Learned estimates of DFT results for materials that may not exist:

Calculations on thallium difluorophosphate (space group Cmcm, orthorhombic) with ML-r2SCAN+rVV10 yield an electron m* (∥ c) of 0.65 m₀.
Calculations on YLuS3 (space group Cmcm, orthorhombic) with ML-r2SCAN yield an electron m* (∥ c) of 0.69 m₀.
Calculations on SrSc2Se4 (space group Cmcm) with ML-r2SCAN+rVV10 yield an electron m* (∥ c) of 1.29 m₀.
Calculations on NiPtF6 (space group R-3, rhombohedral) with ML-r2SCAN yield an electron m* (∥ c) of 3.0 m₀.
Calculations on Hf7Ti3Mn7Si7O46 (space group P4_2nm, tetragonal) with ML-r2SCAN+U yield an electron m* (∥ c) of 9.0 m₀.
Calculations on GeMoO4 (space group Cmm2, orthorhombic) with ML-r2SCAN+rVV10 yield an electron m* (∥ c) of 2.00 m₀.
With ML-r2SCAN+rVV10, we obtain for CsAuI4 (space group C2/c, monoclinic) an electron m* (∥ c) of 0.92 m₀.
With ML-r2SCAN, we obtain for Ca3Mg3V3IrO13 (space group Cc, monoclinic) an electron m* (∥ c) of 7.6 m₀.
Calculations on Li2HgSnSe4 (space group Pmn2_1, orthorhombic) with ML-r2SCAN yield an electron m* (∥ c) of 0.208 m₀.
Calculations on C4H4SrN4S6 (space group P-1, triclinic) with ML-r2SCAN+rVV10 yield an electron m* (∥ c) of 3.1 m₀.
Calculations on NaLiB2C2 (space group P6_3/mmc, hexagonal) with ML-r2SCAN yield an electron m* (∥ c) of 0.70 m₀.
With ML-r2SCAN+U, we obtain for Mg4V3O7 (space group C2/m) an electron m* (∥ c) of 0.43 m₀.